Neural-network predictions for real and hypothetical materials (not first-principles results)

1. triclinic K<sub>2</sub>Nb<sub>2</sub>Te<sub>3</sub>O<sub>3</sub> [P-1]: ML-hybrid DFT (HSE06) estimated VBM–CBM gap 0.82 eV
2. orthorhombic Cs<sub>2</sub>BiSb<sub>2</sub> [Fmmm]: ML-hybrid DFT (HSE06) estimated VBM–CBM gap 0.45 eV
3. orthorhombic TaTi<sub>4</sub>MoW<sub>2</sub> [Imma]: ML-hybrid DFT (HSE06) estimated VBM–CBM gap 0.00 eV
4. orthorhombic Mg<sub>5</sub>Ga<sub>6</sub>O<sub>14</sub> [Cmc2<sub>1</sub>]: ML-hybrid DFT (HSE06) estimated VBM–CBM gap 4.45 eV
5. rhombohedral Cs<sub>6</sub>As<sub>5</sub>Se<sub>4</sub> [R-3c]: ML-hybrid DFT (HSE06) estimated VBM–CBM gap 1.94 eV
6. monoclinic MnPO<sub>4</sub> [C2/c]: ML-hybrid DFT (HSE06) estimated VBM–CBM gap 2.87 eV
7. trigonal KMnRhCl<sub>6</sub> [P312]: ML-hybrid DFT (HSE06) estimated VBM–CBM gap 3.24 eV
8. tetragonal Sc<sub>5</sub>PdCu<sub>4</sub> [P4/mmm]: ML-hybrid DFT (HSE06) estimated VBM–CBM gap 0.00 eV